Estimated by a model fitted to DFT

CaO(110)/Pd(001) interface by surrogate r2SCAN+rVV10 (remark: this method failed a lab check: a work of adhesion's change between two substrates) → work of separation 1.7 J m-2
P63mc AlN(10-10) on Pmc21 AlInN2(100) [wurtzite (11-20)] by surrogate r2SCAN+rVV10 → work of separation 2.3 J m-2
Sr3SnO(100) on top of TiRu(111) by surrogate r2SCAN+rVV10 → work of separation 2.5 J m-2
K2SO4(100) on top of MgBr2(0001) by surrogate r2SCAN+rVV10 → work of separation 0.1 J m-2
InVO4(010) on top of HfSe2(0001) by surrogate r2SCAN+rVV10 → work of separation 0.2 J m-2
MoC(10-10) on top of SnO2(110) by surrogate r2SCAN+rVV10 (remark: this method failed a lab check: work of separation) → work of separation 1.6 J m-2
ScPt3(110) on top of Cu6Sn5(001) by surrogate r2SCAN+rVV10 → work of separation 3.4 J m-2
Im-3m Nb(100) on Pm-3m NbRh3(100) by surrogate r2SCAN+rVV10 → work of separation 4.8 J m-2
Sr2Ru3O10(100) on top of YGe(001) by surrogate r2SCAN+rVV10 → work of separation 3 J m-2
P63/mmc Co(10-10) on P6/mmm LaGa2(10-12) by surrogate r2SCAN+rVV10 → work of separation 2.7 J m-2
YB2(11-20) on top of cubic GeTe(100) by surrogate r2SCAN+rVV10 (remark: this method failed a lab check: work of separation) → work of separation 2.1 J m-2
CuSe2(101) on top of V3B4(001) by surrogate r2SCAN+rVV10 → work of separation 3.6 J m-2
ZrGeTe4(010) on top of Sr2PdO3(001) by surrogate r2SCAN+rVV10 → work of separation 0.3 J m-2
hexagonal C(0001) on top of Pr2O2Te(101) by surrogate r2SCAN+rVV10 (remark: this method failed a lab check: work of separation) → work of separation 0.3 J m-2
Ni(111) on WO2(100) (tugarinovite structure) by surrogate r2SCAN+rVV10 (remark: this method has passed no lab check, and failed one on pairs that react) → work of separation 2.3 J m-2
ErAuSn(110) on top of Mg2Si(110) by surrogate r2SCAN+rVV10 → work of separation 2.2 J m-2